Co₂InMo₃Se₈ (space group No. 166) by ML-DFT (r2SCAN) (remark: without LO-TO splitting) -> maximum zone-center phonon frequency (no LO-TO splitting) 281 cm⁻¹
Li₂CdO₃ (space group No. 70) by ML-DFT (r2SCAN) (remark: without LO-TO splitting) -> maximum zone-center phonon frequency (no LO-TO splitting) 706 cm⁻¹
ScIn₃ (space group No. 221) by ML-DFT (r2SCAN) (remark: without LO-TO splitting) -> maximum zone-center phonon frequency (no LO-TO splitting) 184 cm⁻¹
Rb6NbAsI2O14 (space group P21/c) by ML-PBE0 (remark: without LO-TO splitting) -> maximum zone-center phonon frequency (no LO-TO splitting) 924 cm⁻¹
YSc(PO₄)₂ (space group No. 119) by ML-DFT (r2SCAN) (remark: without LO-TO splitting) -> maximum zone-center phonon frequency (no LO-TO splitting) 1094 cm⁻¹
Mg₃TiSn₂N₆ (space group No. 26) by ML-DFT (r2SCAN) (remark: without LO-TO splitting) -> maximum zone-center phonon frequency (no LO-TO splitting) 740 cm⁻¹
gallium dibromide (space group No. 52) by ML-r2SCAN+rVV10 (remark: without LO-TO splitting) -> maximum zone-center phonon frequency (no LO-TO splitting) 290 cm⁻¹
Nb₃O₅ (space group No. 2) by ML-r2SCAN+U (remark: without LO-TO splitting) -> maximum zone-center phonon frequency (no LO-TO splitting) 732 cm⁻¹
monocalcium aluminate (space group No. 70) by ML-DFT (r2SCAN) (remark: without LO-TO splitting) -> maximum zone-center phonon frequency (no LO-TO splitting) 896 cm⁻¹
Li₂UW₂O₁₀ (space group No. 2) by ML-DFT (r2SCAN) (remark: without LO-TO splitting) -> maximum zone-center phonon frequency (no LO-TO splitting) 954 cm⁻¹
K3MoIr2Br10Cl3 (space group C2/m) by ML-r2SCAN+U+rVV10 (remark: without LO-TO splitting) -> maximum zone-center phonon frequency (no LO-TO splitting) 304 cm⁻¹
Fe₂MgSiO₆ (space group No. 164) by ML-DFT (r2SCAN) (remark: without LO-TO splitting) -> maximum zone-center phonon frequency (no LO-TO splitting) 869 cm⁻¹